Surrogate-model predictions

Compound  Functional  Remark  Work of separation W$_{sep}$ [J/m^2]
InTe(100) deposited on Al(111)  ML-predicted r²SCAN+rVV10  -  0.84
Ag$_{3}$PSe$_{4}$(110) deposited on Ag$_{2}$ZnSiO$_{4}$(010)  ML-predicted r²SCAN+rVV10  -  0.7
CuZn(110)/TiN(001) (rock salt type)  ML-predicted r²SCAN+rVV10  this method has passed no lab check, and failed one on pairs that react  1.65
LaPt$_{2}$(100) deposited on Rh(100)  ML-predicted r²SCAN+rVV10  -  4.04
Ni$_{2}$Si(001) deposited on V$_{3}$Sb(100)  ML-predicted r²SCAN+rVV10  -  4.17
PtSi(101) deposited on SrAl$_{4}$O$_{7}$(110)  ML-predicted r²SCAN+rVV10  this method failed a lab check: work of separation  1.52
Ag(001)/Zr-terminated SrZrO$_{3}$(101) (orthorhombic perovskite type)  ML-predicted r²SCAN+rVV10  this method failed a lab check: a work of adhesion's change between two substrates  1.05
Au(111) on LiF(110) (rock salt structure)  ML-predicted r²SCAN+rVV10  this method failed a lab check: a work of adhesion's change between two substrates  0.45
MnPt(110) deposited on AgCu$_{2}$PS$_{4}$(010)  ML-predicted r²SCAN+rVV10  this method failed a lab check: work of separation  1.62
Os(0001)/Ti-terminated CaTiO$_{3}$(010) (orthorhombic perovskite type)  ML-predicted r²SCAN+rVV10  this method failed a lab check: a work of adhesion's change between two substrates  1.67
Rh(111)/Ti$_{5}$Si$_{3}$(10−10) (Mn5Si3 type)  ML-predicted r²SCAN+rVV10  this method has passed no lab check, and failed one on pairs that react  5.73
FeGa$_{3}$(101) deposited on CsN$_{3}$(112)  ML-predicted r²SCAN+rVV10  -  0.81
RuB$_{2}$(001) deposited on FeAs$_{2}$(101)  ML-predicted r²SCAN+rVV10  this method failed a lab check: work of separation  2.67
PtTe$_{2}$(0001) deposited on LiTl(110)  ML-predicted r²SCAN+rVV10  -  0.84
Pn-3m Ag2O(110) on P-4m2 AlGaAs2(112) [zincblende (110)]  ML-predicted r²SCAN+rVV10  -  1.97
ZrRu(100) deposited on SrZrN$_{2}$(10-14)  ML-predicted r²SCAN+rVV10  this method failed a lab check: work of separation  2.02
Ag(111) deposited on SrGa$_{4}$(103)  ML-predicted r²SCAN+rVV10  -  1.59
RuSi(100) deposited on Na$_{2}$PtO$_{2}$(001)  ML-predicted r²SCAN+rVV10  -  1.1
La$_{2}$BiO$_{2}$(101) deposited on AlB2-type YSi$_{2}$(11-20)  ML-predicted r²SCAN+rVV10  -  1.24
Ba(110)/BeAl$_{2}$O$_{4}$(100) (olivine type)  ML-predicted r²SCAN+rVV10  this method failed a lab check: a work of adhesion's change between two substrates  2.03
Nb$_{2}$B$_{3}$(010) deposited on CuS$_{2}$(110)  ML-predicted r²SCAN+rVV10  -  3.81
Cu(001) on LaPO4(010) (monazite structure)  ML-predicted r²SCAN+rVV10  this method failed a lab check: a work of adhesion's change between two substrates  0.67
I4/mmm MoSi2(110) on R32 Ni3S2(21-31)  ML-predicted r²SCAN+rVV10  -  2.02
V$_{3}$S(100) deposited on TaRu(101)  ML-predicted r²SCAN+rVV10  -  4.01